compound; space group; theory; estimated bandgap [eV]
La4AgPPd4Pt5; P-1, no. 2; ML-DFT (r2SCAN); 0.00
Sr3YPt8; R3m, no. 160; ML-DFT (r2SCAN); 0.00